These calculated values have been blurred a little, so none is exact

Task: estimate the approximate r2SCAN result for Br migration by the interstitial mechanism in GaN [P63mc] (wurtzite, charge +1) (remark: In r2SCAN a form with the displaced host atom further from the guest, or the host further rearranged, lies up to 0.2 eV below the lowest compact form).
Answer: kinetic barrier to long-range diffusion (within the (0 0 1) plane) 1.01 eV

Task: estimate the approximate HSE06 result for P_As with a neighbouring V_As in charge state -1 in zinc-blende GaAs.
Answer: energy barrier for diffusion (excluding formation) (in all three dimensions) 2.53 eV

Task: estimate the approximate r2SCAN result for La on the Hf site paired with a Hf vacancy with charge -5 in HfO2 (polar orthorhombic) (remark: The r2SCAN search in 96 sites also met a path whose top is at only about 2.7 eV).
Answer: migration barrier (within the (0 1 0) plane) 3.15 eV

Q: What does approximate r2SCAN give for Zr atom at an interstitial site with charge +4 in YF3 (orthorhombic) (remark: The lowest form's or the saddle's largest moves, in the smaller cell and then in HSE06, add up to over 0.8 Å, so HSE06's value is less sure)?
A: The migration barrier (along [0 1 0]) is 1.46 eV.